# Properties predicted by machine learning for known or invented materials

Q: What does ML-r2SCAN+rVV10 give for Rb21CaZn6Cl35 (space group I4/m, #87)?
A: The shear-wave speed c_s is 1.8 km s⁻¹.

Q: What does ML-r²SCAN give for CaAlH5 (calcium aluminum pentahydride) (space group Pna21, #33)?
A: The shear-wave speed c_s is 4.1 km s⁻¹.

Q: What does ML-r2SCAN+rVV10 give for Ba4ZrSb4 (space group P42/nmc, #137)?
A: The shear-wave speed c_s is 1.7 km s⁻¹.

Task: estimate the ML-r²SCAN result for ordered Hf0.5Ti0.5Au2Al (space group P-3m1, #164).
Answer: shear-wave speed c_s 2.0 km s⁻¹

Q: What does ML-r²SCAN give for ordered NiMo0.6W0.4Pd2 (space group I4/mmm, #139)?
A: The shear-wave speed c_s is 2.8 km s⁻¹.

Q: What does ML-r²SCAN give for ordered BaHf0.1875Zr0.75Ti0.0625O3 (space group P42/nnm, #134)?
A: The shear-wave speed c_s is 3.9 km s⁻¹.

Task: estimate the ML-r²SCAN result for Sc2CuZr (space group Fm-3m, #225).
Answer: shear-wave speed c_s 2.7 km s⁻¹

Q: What does ML-r²SCAN give for Fe6SiSn2Te2Se (space group P63/mmc, #194)?
A: The shear-wave speed c_s is 2.3 km s⁻¹.

Task: estimate the ML-r²SCAN result for ScAu2Zn2Pt2 (space group R-3m).
Answer: shear-wave speed c_s 1.6 km s⁻¹

Q: What does ML-r²SCAN give for Tb3MoB7 (space group P-421m, #113)?
A: The shear-wave speed c_s is 4.3 km s⁻¹.

Q: What does ML-r²SCAN give for Sr2CoPtCu4 (space group Amm2)?
A: The shear-wave speed c_s is 2.0 km s⁻¹.

Task: estimate the ML-r²SCAN result for YMgPdGa (space group F-43m, #216).
Answer: shear-wave speed c_s 2.0 km s⁻¹